Output of a DFT surrogate for real and hypothetical materials

HfZnZr3N6 (space group Cmc2_1, No. 36) / ML-r2SCAN / predicted band gap: 0.98 eV
HfZn2/Ge (110) Schottky contact / ML-r2SCAN / interface energy: 0.50 J/m²